Surrogate-model predictions

When face-centered cubic Pd(110) on a trigonal ZrTe$_2$(0001) substrate is calculated with estimated r²SCAN+rVV10, the ideal work of separation (W$_{sep}$) is 1.64 J/m^2. We ran estimated r²SCAN+rVV10 on Mo(110) on Ta2O5(110) (B-type pentoxide structure) (remark: this method failed a lab check: a work of adhesion's change between two substrates) and found that its separation work is 1.68 J/m^2. We ran estimated r²SCAN+rVV10 on the Pt$_3$Sn(111)–Ta-terminated tungsten carbide-type TaN(10$\bar{1}$2) interface (remark: this method has passed no lab check, and failed one on pairs that react) and found that its separation work is 4.46 J/m^2. We ran estimated r²SCAN+rVV10 on face-centered cubic Th(111) on a hexagonal CuS(0001) substrate and found that its ideal work of separation (W$_{sep}$) is 4.23 J/m^2. We ran estimated r²SCAN+rVV10 on the Ce(111)–Ti-terminated Ti$_3$AlC$_2$(0001) interface (remark: this method has passed no lab check, and failed one on pairs that react) and found that its separation work is 2.9 J/m^2. When orthorhombic PdGe(011) on a cubic PdCu$_3$(100) substrate is calculated with estimated r²SCAN+rVV10, the ideal work of separation (W$_{sep}$) is 2.65 J/m^2. We ran estimated r²SCAN+rVV10 on Fd-3m LuRh2(100) on Im-3m Mo(110) and found that its ideal work of separation (W$_{sep}$) is 4.37 J/m^2. We ran estimated r²SCAN+rVV10 on oP$_{10}$-CrB$_4$(101) on a hexagonal PbI$_2$(0001) substrate (remark: this method failed a lab check: work of separation) and found that its ideal work of separation (W$_{sep}$) is 0.43 J/m^2. When cubic Ca(110) on a hexagonal YB$_2$(10$\bar{1}$1) substrate is calculated with estimated r²SCAN+rVV10, the ideal work of separation (W$_{sep}$) is 1.69 J/m^2. When L12 NbRh$_3$(110) on a cubic Li$_2$AgSb(110) substrate is calculated with estimated r²SCAN+rVV10 (remark: this method failed a lab check: work of separation), the ideal work of separation (W$_{sep}$) is 2.73 J/m^2. We ran estimated r²SCAN+rVV10 on cubic Ni$_3$Ge(111) on a γ-Ni(111) substrate and found that its ideal work of separation (W$_{sep}$) is 4.49 J/m^2. We ran estimated r²SCAN+rVV10 on cubic Na$_2$S(110) on a cubic BAs(110) substrate and found that its ideal work of separation (W$_{sep}$) is 0.78 J/m^2. When body-centered cubic Nb(110) on a monoclinic Nb$_6$C$_5$(110) substrate is calculated with estimated r²SCAN+rVV10, the ideal work of separation (W$_{sep}$) is 4.79 J/m^2. We ran estimated r²SCAN+rVV10 on cubic Mo$_3$Si(100) on an orthorhombic ScGe$_2$(010) substrate and found that its ideal work of separation (W$_{sep}$) is 3.58 J/m^2. We ran estimated r²SCAN+rVV10 on CsCl-type TbMg(100) on a tetragonal CoPt(101) substrate and found that its ideal work of separation (W$_{sep}$) is 3.74 J/m^2. We ran estimated r²SCAN+rVV10 on the CoAl(110)–LaOCl(001) interface (remark: this method failed a lab check: a work of adhesion's change between two substrates) and found that its separation work is 0.42 J/m^2. We ran estimated r²SCAN+rVV10 on cubic Li$_2$S(110) on an orthorhombic Sb$_2$S$_3$(100) substrate and found that its ideal work of separation (W$_{sep}$) is 0.38 J/m^2. When orthorhombic V$_3$B$_4$(001) on a cubic Ca(100) substrate is calculated with estimated r²SCAN+rVV10, the ideal work of separation (W$_{sep}$) is 1.69 J/m^2. We ran estimated r²SCAN+rVV10 on the RuAl(110)–Si$_2$N$_2$O(110) interface (remark: this method failed its lab check) and found that its separation work is 2.1 J/m^2. We ran estimated r²SCAN+rVV10 on P63/mmc ScTe(10-10) on R-3m Ti5Al2C3(0001) and found that its ideal work of separation (W$_{sep}$) is 1.7 J/m^2. We ran estimated r²SCAN+rVV10 on rhombohedral RbTbS$_2$(10$\bar{1}$4) on a trigonal SrMg$_2$As$_2$(10$\bar{1}$1) substrate and found that its ideal work of separation (W$_{sep}$) is 0.69 J/m^2. When tetragonal TaP(001) on a tetragonal AuI(001) substrate is calculated with estimated r²SCAN+rVV10 (remark: this method failed a lab check: work of separation), the ideal work of separation (W$_{sep}$) is 1.91 J/m^2. When D03 LaMg$_3$(100) on a tetragonal Ca$_4$Sb$_2$O(001) substrate is calculated with estimated r²SCAN+rVV10 (remark: this method failed a lab check: work of separation), the ideal work of separation (W$_{sep}$) is 0.81 J/m^2. When the Co(0001)–ZrSi(210) interface is calculated with estimated r²SCAN+rVV10 (remark: this method has passed no lab check, and failed one on pairs that react), the separation work is 3.61 J/m^2. We ran estimated r²SCAN+rVV10 on rock-salt ThGe(100) on a cubic K$_2$O(110) substrate (remark: this method failed a lab check: work of separation) and found that its ideal work of separation (W$_{sep}$) is 1.51 J/m^2. We ran estimated r²SCAN+rVV10 on I4/mcm Ta2B(101) on I4/m Nb5Te4(110) and found that its ideal work of separation (W$_{sep}$) is 2.23 J/m^2. When the AgMg(110)–Hf-terminated HfB$_2$(0001) interface is calculated with estimated r²SCAN+rVV10 (remark: this method has passed no lab check, and failed one on pairs that react), the separation work is 3.01 J/m^2. We ran estimated r²SCAN+rVV10 on Pbcn MgTe2O5(001) on P42/nmc ZrO2(001) and found that its ideal work of separation (W$_{sep}$) is 0.43 J/m^2. We ran estimated r²SCAN+rVV10 on hexagonal MoP(10$\bar{1}$0) on an antifluorite Be$_2$C(111) substrate (remark: this method failed a lab check: work of separation) and found that its ideal work of separation (W$_{sep}$) is 1.01 J/m^2. When the Cu$_3$Au(111)–B-terminated Ta$_2$B(001) interface is calculated with estimated r²SCAN+rVV10 (remark: this method has passed no lab check, and failed one on pairs that react), the separation work is 3.41 J/m^2. When the Ce(001)–RhSi(110) interface is calculated with estimated r²SCAN+rVV10 (remark: this method has passed no lab check, and failed one on pairs that react), the separation work is 3.09 J/m^2. We ran estimated r²SCAN+rVV10 on CuAu-type NbIr(100) on a cubic MgAl$_2$O$_4$(100) substrate (remark: this method failed a lab check: work of separation) and found that its ideal work of separation (W$_{sep}$) is 2.56 J/m^2.